* trigonal SrGeRuO6 (P-31c), (10-12) slab, from the bulk band edges: ML-HSE E_vac − E_VBM 7.1 eV